{"formula": "CdTe (100) (F-43m) with a TaB2 (10-11) (P6/mmm) overlayer", "xc": "ML-r²SCAN+rVV10 with HSE06 band edges", "remark": "this method failed a lab check", "n-type Schottky barrier height [eV]": 0.43}
{"formula": "BaAgP (10-10) (P6_3/mmc) with a TaN (100) (Fm-3m) overlayer", "xc": "ML-r²SCAN+rVV10 with HSE06 band edges", "remark": "this method failed a lab check", "n-type Schottky barrier height [eV]": 0.38}
{"formula": "ZnSiAs2 (100) (I-42d) with a MoB (001) (I4_1/amd) overlayer", "xc": "ML-r²SCAN+rVV10 with HSE06 band edges", "remark": "this method failed a lab check", "n-type Schottky barrier height [eV]": 1.19}
{"formula": "Pm-3m Ti3AlN(110) on R-3m MgCN2(01-12)", "xc": "ML-r²SCAN+rVV10 with HSE06 band edges", "remark": "this method failed a lab check", "n-type Schottky barrier height [eV]": 1.52}
{"formula": "Im-3m Cr(100) on I4/mmm Sr4As2O(001)", "xc": "ML-r²SCAN+rVV10 with HSE06 band edges", "remark": "this method failed a lab check", "n-type Schottky barrier height [eV]": -0.01}
{"formula": "NaCl (100) (Fm-3m) with a MoP (10-10) (P-6m2) overlayer", "xc": "ML-r²SCAN+rVV10 with HSE06 band edges", "remark": "this method failed a lab check", "n-type Schottky barrier height [eV]": 4.34}
{"formula": "Sb2TeSe2 (0001) (R3m) with a Ni3N (10-11) (P6_322) overlayer", "xc": "ML-r²SCAN+rVV10 with HSE06 band edges", "remark": "this method failed a lab check", "n-type Schottky barrier height [eV]": -0.05}
{"formula": "ScPtSb (110) (F-43m) with a Pt (111) (Fm-3m) overlayer", "xc": "ML-r²SCAN+rVV10 with HSE06 band edges", "remark": "this method failed a lab check", "n-type Schottky barrier height [eV]": 0.84}